Output of a DFT surrogate for real and hypothetical materials (not calculations).

Within ML-r2SCAN, the rhombohedral HfO16Ti4V6(10-14) surface [R-3m, no. 166] is found to have an ionization potential (IP) of 3.38 eV.
The (10-1) surface of NbPt2Te3 [P21/m] was studied in ML-r2SCAN, where its E_vac − EF equals 4.76 eV.